Rough figures, taken from calculations and perturbed at random.

The valence band offset (first layer relative to the second layer) for the junction between Hg$_{0.0625}$Cd$_{0.0625}$Mg$_{0.875}$S and ZnSe (substrate: ZnSe(001)), according to approximate HSE06 with spin–orbit coupling, is about -1.3 eV.
For the valence band offset (first layer relative to the second layer) for the junction between GaP$_{0.375}$As$_{0.625}$ and Al$_{0.25}$In$_{0.75}$P (substrate: GaAs(001)), the approximate HSE06 with spin–orbit coupling value is 0.4 eV.
The approximate HSE06 with spin–orbit coupling valence band offset (first layer relative to the second layer) for the junction between Ga$_{0.1875}$In$_{0.8125}$P and Al$_{0.6875}$In$_{0.3125}$As (substrate: GaAs$_{0.5}$Sb$_{0.5}$(001)) is about 0.0 eV.
Approximate HSE06 with spin–orbit coupling predicts the valence band offset (first layer relative to the second layer) for the junction between GaP$_{0.5625}$As$_{0.4375}$ and In$_{0.5625}$Al$_{0.4375}$As$_{0.1875}$P$_{0.8125}$ (substrate: GaAs(001)) to be 0.3 eV.
The value we adopt for the approximate HSE06 with spin–orbit coupling valence band offset (first layer relative to the second layer) of the junction between InP$_{0.6875}$As$_{0.3125}$ and InP (substrate: InAs$_{0.25}$P$_{0.75}$(001)) is about 0.08 eV.
The short answer is that the approximate HSE06 with spin–orbit coupling valence band offset (first layer relative to the second layer) for the junction between InP$_{0.5625}$As$_{0.4375}$ and In$_{0.375}$Al$_{0.5625}$Ga$_{0.0625}$As$_{0.9375}$P$_{0.0625}$ (substrate: InP(001)) is 0.12 eV.
The value we adopt for the approximate HSE06 with spin–orbit coupling valence band offset (first layer relative to the second layer) of the junction between In$_{0.0625}$Al$_{0.9375}$As$_{0.3125}$P$_{0.6875}$ and GaAs (substrate: GaAs(001)) is about -0.7 eV.
The approximate HSE06 with spin–orbit coupling functional places the valence band offset (first layer relative to the second layer) for the junction between In$_{0.8125}$Ga$_{0.1875}$As$_{0.1875}$P$_{0.8125}$ and In$_{0.6875}$Al$_{0.3125}$As$_{0.6875}$P$_{0.3125}$ (substrate: InP(001)) at about 0.04 eV.
We consider the junction between AlAs and Al$_{0.4375}$In$_{0.5625}$P (substrate: GaAs(001)), for which the approximate HSE06 with spin–orbit coupling valence band offset (first layer relative to the second layer) is about 0.0 eV.
The valence band offset (first layer relative to the second layer) for the junction between Na$_{0.5}$K$_{0.5}$NbO$_{3}$ and LaSc$_{0.5}$Al$_{0.5}$O$_{3}$ (substrate: K$_{0.5}$Na$_{0.5}$NbO$_{3}$(001)), according to approximate dielectric-dependent hybrid with spin–orbit coupling, is about -0.1 eV.
The short answer is that the approximate dielectric-dependent hybrid with spin–orbit coupling valence band offset (first layer relative to the second layer) for the junction between β-Ga$_{1.25}$Al$_{0.75}$O$_{3}$ and β-Al$_{0.25}$In$_{0.25}$Ga$_{1.5}$O$_{3}$ (substrate: β-Ga$_{2}$O$_{3}$(001)) (remark: this method failed a lab check: barrier for holes) is about -0.10 eV.
In this work, the valence band offset (first layer relative to the second layer) for In0.1875Ga0.8125As/In0.4375Ga0.5625P on GaAs(001) at the approximate HSE06 with spin–orbit coupling level is about 0.74 eV.
The valence band offset (first layer relative to the second layer) obtained with approximate HSE06 with spin–orbit coupling for the junction between CdTe$_{0.25}$Se$_{0.75}$ and MgTe$_{0.625}$S$_{0.375}$ (substrate: CdS$_{0.4375}$Te$_{0.5625}$(001)) is 0.2 eV.
Evaluating the valence band offset (first layer relative to the second layer) for the junction between InP$_{0.3125}$As$_{0.6875}$ and Al$_{0.125}$In$_{0.875}$As (substrate: InAs$_{0.6875}$P$_{0.3125}$(001)) with approximate HSE06 with spin–orbit coupling gives -0.09 eV.
